Compound	Space group	Case	Theory	Remark	Result
interface of GaAs0.6875Sb0.3125 with Si on a (001) GaP0.6875Sb0.3125 substrate	-	-	ML-HSE06+SOC	this method failed a lab check	electron barrier from the first layer into the second -0.63 eV
SmErU2Ag2O10	Pbca, orthorhombic	(001)-oriented surface	ML-DFT (r2SCAN)	4f levels left out	ionization energy 5.91 eV
MnAs on N-terminated diamond(110)	-	-	ML-DFT (r2SCAN)	-	interface energy 5.07 J/m²
Li2PbSiTe4	I-42m, tetragonal	-	ML-DFT (r2SCAN)	-	mean lattice thermal conductivity with one isotope of each element at 300 K by the Boltzmann equation in r2SCAN 0.64 W/(m K)
monolayer HfSe2/Al (100) interface	-	-	ML-r2SCAN+rVV10	-	unrelaxed work of separation 0.38 J/m²
Be3Al on amorphous HfSiO4	-	-	ML-DFT (r2SCAN)	a learned potential made the glass	unrelaxed work of separation 1.82 J/m²
YAg2Sn3Pt4Au12C2	P3m1	-	ML-DFT (r2SCAN)	-	plasma frequency 4.18 eV
double-layer Pt2SbTe2	-	-	ML-r2SCAN+rVV10	this method failed a lab check	work of separation 0.559 J/m²
SrCaO2	I4_1/amd, tetragonal	Li substitutional on Ca, in the growth that favours it most	ML-r2SCAN with HSE06 band edges	further charges may be stable	formation energy with Fermi level in mid gap -0.02 eV
Cs2La3Cu12Ir9	Immm, orthorhombic	-	ML-hybrid DFT (HSE06)	-	predicted band gap 0.00 eV
Sr32Se31	Pm-3m	-	ML-r2SCAN+rVV10	-	bulk modulus 44.2 GPa
monolayer Bi2Se3 on Au(100)	-	-	ML-r2SCAN+rVV10	-	unrelaxed work of separation 0.76 J/m²
F-43m TiCoSb(110) on C2/m As2Te3(201)	-	-	ML-r2SCAN+rVV10 with HSE06 band edges	-	valence offset (film less substrate) -0.23 eV
RhAsSe	P2_1/c, monoclinic	-	ML-r2SCANh	-	formation energy -0.71 eV per atom
SrMgH4	Cmcm, orthorhombic	(010)-oriented surface, from the bulk band edges	ML-hybrid DFT (HSE06)	-	ionization energy 5.59 eV
β-In2Se3/β-In0.25Ga1.75O3 on β-Ga2O3(010)	-	-	an ML model of a dielectric-dependent hybrid+SOC	this method failed a lab check	electron barrier from the first layer into the second 1.27 eV